Surrogate-model predictions

Crystal; System; Method; Remark; Charge-state transition level (1+/0) under the CBM [eV]
β-gallium oxide; Nb–Re defect pair (Nb_Ga–Re_Ga); surrogate HSE06; shallow levels aren't counted; 0.6